These calculated values have been blurred a little, so none is exact

4H-SiC (P63mc), interstitial H next to interstitial N by approximate HSE06 (remark: N_i can rearrange into a lower defect) → binding energy Eb for EF at midgap (positive if bound) 3.05 eV
HfO2 (Pca21), F on O's site next to Si on Hf's site by approximate HSE06 → binding energy Eb for Fermi level at the host's own trapped hole's level (positive if bound) 0.11 eV
corundum (Al₂O₃), V_Al-Y_Al associate by approximate HSE06 (remark: Y_Al–v_Al(+1) can rearrange into a lower defect; the host may rearrange around Y_Al–v_Al(+1); Y_Al–v_Al can rearrange into a lower defect; the host may rearrange around v_Al(+1); v_Al can rearrange into a lower defect) → binding energy Eb for Y_Al[0] + V_Al[+] ⇌ (Y_Al–V_Al)[+] (positive if bound) 1.07 eV
monoclinic ZrHfO₄ (Pc, monoclinic), N_O-Al_Hf associate, alloy with ordered site occupancy by approximate HSE06 → binding energy Eb for Al_Hf[−] + N_O[4+] ⇌ (Al_Hf–N_O)[3+] (positive if bound) 3.42 eV